compound	space group	method	Tr(κ_L)/3 of the isotopically pure material at room temperature (BTE, r2SCAN functional) [W/m·K]
Zn3BeSe4	P-43m	ML-r2SCAN+rVV10	16.7